At the ML model of the study of adsorption in HSE06+D4 (starting from r2SCAN's structures) level, the (100) surface plane of Ca5N4Sn2 in Cmce, no. 64 shows an adsorption energy of N by HSE06+D4 of 0.33 eV.
At the ML model of the study of adsorption in HSE06 (starting from r2SCAN's structures) level, the (0001) surface plane of CoPt in P-3m1, no. 164 shows an adsorption energy of CO by HSE06 of -1.02 eV.
According to ML-RPBE, the (101) surface of La3AgN3 in P4/mmm has an adsorption energy of O by RPBE of -1.33 eV.
At the ML model of the study of adsorption in HSE06 (starting from r2SCAN's structures) level, the (30-32) surface of Sc3Ag2In3 in P-62m shows an adsorption energy of F by HSE06 of -2.62 eV.
According to an ML model of the study of adsorption in HSE06 (starting from r2SCAN's structures), the (20-1) surface plane of Hg2Se in C2/c, no. 15 has an adsorption energy of O by HSE06 of 2.46 eV.
According to ML-RPBE, the (010) surface plane of CuPd2Pr2 in Cmmm, no. 65 has an adsorption energy of N by RPBE of -0.32 eV.
According to ML-RPBE, the (001) surface plane of Nb3Sb2V3 in Pmm2, no. 25 has an adsorption energy of N by RPBE of -2.33 eV.
According to ML-DFT-r2SCAN, the (110) surface plane of rock-salt ORa has an adsorption energy of CO by r2SCAN of -0.88 eV.